Machine-learning estimates, not calculations

Formula & Symmetry & System & Theory & Remark & Result \\
\hline
silicon & - & nearest-neighbor pair of a Be interstitial and an Au_Si substitution & surrogate HSE06 & - & binding energy in the neutral charge state 1.34 eV \\
alpha-quartz SiO2 & P3221 & 1NN complex of the S-on-O substitution with the P-on-O substitution & estimated HSE06 & shallow levels aren't counted & transition level above valence band (+3/+2) 0.64 eV \\